Surrogate-model predictions

ML-DFT (r2SCAN) gives Mo interstitial migration in WSe2 (tungsten diselenide) (space group P63/mmc) (bulk 2H, neutral charge state) a migration barrier of 1.57 eV.
ML-estimated DFT (r2SCAN) gives La interstitial migration in CaF2 (calcium fluoride) (space group Fm-3m) (fluorite-type, 3+ charge state) a migration barrier of 3.03 eV.
estimated hybrid DFT (HSE06) predicts that B interstitial migration in ZrO2 (zirconium dioxide) (space group P21/c) (monoclinic, 1+ charge state) has a migration barrier of 1.42 eV.
ML-DFT (r2SCAN) gives diffusion of W-site Se via W vacancies in W (tungsten) a migration barrier of 2.11 eV.
ML-estimated hybrid DFT (HSE06) gives diffusion of O-site Br via O vacancies in GeO2 (germania) (space group P42/mnm) (rutile, 3+ charge state) a migration barrier of 2.56 eV.
ML-hybrid DFT (HSE06) predicts that P interstitial migration in MgO (magnesium oxide) (5+ charge state) has a migration barrier of 3.38 eV.
ML-estimated DFT (r2SCAN) gives Al interstitial migration in Si (silicon) (1- charge state) a migration barrier of 1.04 eV.
ML-predicted DFT (r2SCAN) predicts that Li interstitial migration in ZnS (zinc sulphide) (space group F-43m) (zinc-blende, 1+ charge state) has a migration barrier of 0.58 eV.
estimated DFT (r2SCAN) predicts that Fe interstitial migration in LaAlO3 (LAO) (space group R-3c) (rhombohedral, neutral charge state) has a migration barrier of 0.95 eV.
ML-estimated DFT (r2SCAN) predicts that Si interstitial migration in ordered Hf0.5Zr0.5O2 (space group Pc) (ordered ferroelectric, neutral charge state) has a migration barrier of 1.24 eV.
ML-estimated DFT (r2SCAN) gives diffusion of Ta-site Cl via Ta vacancies in TaN (tantalum nitride) (space group P-6m2) (WC-type) a migration barrier of 4.19 eV.
ML-estimated DFT (r2SCAN) gives Y interstitial migration in WS2 (tungsten disulfide) (space group P63/mmc) (bulk 2H, 1+ charge state) a migration barrier of 1.66 eV.
ML-predicted DFT (r2SCAN) gives F interstitial migration in ordered In0.5Ga0.5As (space group P-4m2) (ordered zinc-blende, 1+ charge state) a migration barrier of 1 eV.
estimated DFT (r2SCAN) gives vanadium migration by the interstitial mechanism in BeO (space group P63mc) (wurtzite, charge +2) a migration barrier of 1.95 eV.
ML-estimated DFT (r2SCAN) gives diffusion of Ta-site In via Ta vacancies in TaC (tantalum carbide) (space group Fm-3m) (rock-salt) a migration barrier of 5.15 eV.
surrogate DFT (r2SCAN) gives Ru interstitial migration in BN (boron nitride) (space group F-43m) (zinc-blende, neutral charge state) a migration barrier of 1.97 eV.
ML-DFT (r2SCAN) gives P migration by the vacancy mechanism in ZnSe (space group F-43m) (zinc-blende, on Se's site, paired with a vacancy of Se, charge -1) a migration barrier of 2.28 eV.
ML-DFT (r2SCAN) gives Cd interstitial migration in ordered Si0.5Ge0.5 (space group F-43m) (ordered zinc-blende, neutral charge state) a migration barrier of 1.05 eV.
estimated DFT (r2SCAN) predicts that diffusion of Ni-site B via Ni vacancies in NiSi2 (nickel disilicide) (space group Fm-3m) (fluorite-type) has a migration barrier of 2.71 eV.
ML-predicted DFT (r2SCAN) gives Ar interstitial migration in HfSiO4 (hafnium silicate) (space group I41/amd) (zircon-type, neutral charge state) a migration barrier of 0.15 eV.
surrogate DFT (r2SCAN) gives N interstitial migration in HfO2 (hafnia) (space group P21/c) (monoclinic, 3- charge state) a migration barrier of 2.32 eV.
ML-estimated hybrid DFT (HSE06) gives diffusion of As-site Ga via As vacancies in AlAs (aluminum arsenide) (1- charge state) a migration barrier of 2.69 eV.
estimated hybrid DFT (HSE06) predicts that diffusion of F-site Br via F vacancies in YF3 (yttrium fluoride) (space group Pnma) (orthorhombic, 3+ charge state) has a migration barrier of 1.48 eV.
ML-DFT (r2SCAN) predicts that Ni interstitial migration in InP (indium phosphide) (neutral charge state) has a migration barrier of 0.7 eV.